compound; space group; functional; mean interband ε2 from 800 to 2500 nm
NiRh4Zn; P4/mmm; ML-r2SCAN; 75.7
Sr2Pd4As3P; #115; ML-r2SCAN; 35.0
BCoP2; #31; ML-r2SCAN; 10.7
Mg2Hg5Al; #55; ML-r2SCAN; 63.7
CaLaMn4; #44; ML-r2SCAN; 37.8
HfScNb4; F-43m; ML-r2SCAN; 49.3
La5Pt3; #123; ML-r2SCAN; 39.4
CaIrSnGa; #36; ML-r2SCAN; 27.1
Zr4Sc2Si2Ru3; #189; ML-r2SCAN; 41.1
CuAgGe2Pd2; P-6c2; ML-r2SCAN; 40.4
Sc4Ga3; #148; ML-r2SCAN; 34.1
Au3InSb8; #148; ML-r2SCAN+rVV10; 48.8